Approximate values from a learned model for materials that may not exist (not calculations).

Q: What does ML-DFT (r2SCAN) give for TlCsGe$_2$F$_6$ in C2/c, monoclinic?
A: The mean electron mass is 1.15 m_e.